Estimated by a model fitted to DFT

Q: What does ML-predicted r2SCAN+rVV10 give for Pm-3m RuAl(100) on P6/mmm SrPd5(10-10)?
A: The work of separation is 4.2 J/m^2.

Q: What does ML-predicted r2SCAN+rVV10 give for LaRh(001) (Cmcm) on V3Ge(111) (Pm-3n)?
A: The work of separation is 3.2 J/m^2.

Task: estimate the ML-predicted r2SCAN+rVV10 result for YIr2(100) (Fd-3m) on ZnGeN2(010) (Pna2_1) (remark: this method failed a lab check: work of separation).
Answer: work of separation 2.9 J/m^2

Task: estimate the ML-predicted r2SCAN+rVV10 result for Nb(110) in contact with RuB2(110) (remark: this method has passed no lab check, and failed one on pairs that react).
Answer: work of separation 5 J/m^2

Task: estimate the ML-predicted r2SCAN+rVV10 result for Pd(100) (Fm-3m) on Hf(10-11) (P6_3/mmc).
Answer: work of separation 5.7 J/m^2

Task: estimate the ML-predicted r2SCAN+rVV10 result for Cu3Al(001) (Pmmn) on SrCaGe(001) (Pnma) (remark: this method failed a lab check: work of separation).
Answer: work of separation 1.8 J/m^2

Q: What does ML-predicted r2SCAN+rVV10 give for Nb4O5(100) (P4_2/nmc) on NdCuS2(001) (P2_1/c) (remark: this method failed a lab check: work of separation)?
A: The work of separation is 1.9 J/m^2.

Task: estimate the ML-predicted r2SCAN+rVV10 result for Zn(0001) (P6_3/mmc) on NbN(10-11) (P-6m2).
Answer: work of separation 2.6 J/m^2

Q: What does ML-predicted r2SCAN+rVV10 give for InS(010) (Pnnm) on Ga4GeO8(20-1) (C2/m)?
A: The work of separation is 0.9 J/m^2.

Q: What does ML-predicted r2SCAN+rVV10 give for SrPd5(10-10) (P6/mmm) on TmTl(111) (Pm-3m)?
A: The work of separation is 3.7 J/m^2.

Task: estimate the ML-predicted r2SCAN+rVV10 result for Cmcm ZrSi2(010) on P6/mmm Li3N(11-20) (remark: this method failed a lab check: work of separation).
Answer: work of separation 2.7 J/m^2

Task: estimate the ML-predicted r2SCAN+rVV10 result for TmTl(110) (Pm-3m) on PtCoO2(01-12) (R-3m).
Answer: work of separation 3.1 J/m^2

Task: estimate the ML-predicted r2SCAN+rVV10 result for V2GaC(0001) (P6_3/mmc) on InF3(0001) (R-3c) (remark: this method failed a lab check: work of separation).
Answer: work of separation 2.4 J/m^2

Q: What does ML-predicted r2SCAN+rVV10 give for CoPt(001) (P4/mmm) on AlN(10-10) (P6_3mc) (remark: this method failed a lab check: work of separation)?
A: The work of separation is 2.6 J/m^2.

Q: What does ML-predicted r2SCAN+rVV10 give for F-43m NiMnSb(100) on I4/mmm Na4OI2(001) (remark: this method failed a lab check: work of separation)?
A: The work of separation is 0.5 J/m^2.